Estimated by a model fitted to DFT

ML-HSE06 gives a complex of the P-on-O substitution and the Sn_Ga substitutional defect at nearest-neighbour separation in β-Ga2O3 an energy lowering upon pairing, P_O(-1) + Sn_Ga(+1) → P_O–Sn_Ga(0) of 0.66 eV.